Surrogate-model predictions

When Cr₅B₃(001) grown on Rh(100) is calculated with ML-r2SCAN+rVV10, the work of separation per unit area is 6.5 J/m^2.

We ran ML-r2SCAN+rVV10 on ScPt₃(100) grown on FeS₂(100) (remark: this method failed a lab check: work of separation) and found that its work of separation per unit area is 2.4 J/m^2.

When NbRh₃(100) grown on VN(100) is calculated with ML-r2SCAN+rVV10, the work of separation per unit area is 3 J/m^2.

When a film of Rh(111) on rock salt-structured CaO(001) is calculated with ML-r2SCAN+rVV10 (remark: this method failed a lab check: a work of adhesion's change between two substrates), the interface separation energy is 1.2 J/m^2.